Properties predicted by machine learning for known or invented materials (not calculations)

Q: What does ML-r²SCAN+rVV10 give for Fm-3m potassium chloride (100) on top of Pnma lanthanum gallate (110) (remark: this method failed a lab check)?
A: The work of interfacial separation is 0.46 J/m².

Q: What does ML-r²SCAN+rVV10 give for Pm-3m ruthenium aluminide (110) on top of Pm-3m scandium trialuminide (110), lattice match 2 (remark: this method failed a lab check)?
A: The work of interfacial separation is 3.79 J/m².

Task: estimate the ML-r²SCAN+rVV10 result for P63/mmc ruthenium(0001) on top of Pmc21 AlInN2(100) [wurtzite (11-20)] (remark: this method failed a lab check).
Answer: work of interfacial separation 2.75 J/m²

Q: What does ML-r²SCAN+rVV10 give for Fm-3m Rb2S(110) on Pm-3m BaSnO3(110) (remark: this method failed a lab check)?
A: The work of interfacial separation is 0.94 J/m².

Task: estimate the ML-r²SCAN+rVV10 result for P63/mcm Zr5Si3(10-10) on top of P21/m titanium trisulfide (001) (remark: this method failed a lab check).
Answer: work of interfacial separation 3.53 J/m²

Q: What does ML-r²SCAN+rVV10 give for P4/nmm thorium oxytelluride (001) on top of Fm-3m potassium sulfide (110) (remark: this method failed a lab check)?
A: The work of interfacial separation is 0.28 J/m².

Task: estimate the ML-r²SCAN+rVV10 result for Fd-3m magnesium scandium sulfide (110) on top of F-43m silicon carbide (110) (remark: this method failed a lab check).
Answer: work of interfacial separation 1.21 J/m²

Task: estimate the ML-r²SCAN+rVV10 result for Pm-3m ZrRh3(111) on top of Fm-3m barium selenide (100) (remark: this method failed a lab check).
Answer: work of interfacial separation 1.38 J/m²

Q: What does ML-r²SCAN+rVV10 give for P63/mmc Re(0001) on Pnma SrRuO3(101) (remark: this method failed a lab check)?
A: The work of interfacial separation is 3.62 J/m².

Q: What does ML-r²SCAN+rVV10 give for F-43m AlP(100) on Pmc21 AlGaN2(100) [wurtzite (11-20)] (remark: this method failed a lab check)?
A: The work of interfacial separation is 2.33 J/m².

Q: What does ML-r²SCAN+rVV10 give for P-4m2 CdZnTe2(100) [zincblende (110)] on top of P-43m Cu3NiSe4(100) (remark: this method failed a lab check)?
A: The work of interfacial separation is 0.59 J/m².

Task: estimate the ML-r²SCAN+rVV10 result for Pm-3m VTc(100) on top of Fm-3m barium oxide (100) (remark: this method failed a lab check).
Answer: work of interfacial separation 1.67 J/m²